Learned estimates of DFT results for possibly hypothetical materials (not calculations):

| Crystal | Space group | Method | Atomisation energy per atom [eV atom⁻¹] |
|---|---|---|---|
| Ca12AlGa2Cu3 | Pnma, #62 | ML-r2SCAN | 2.7 |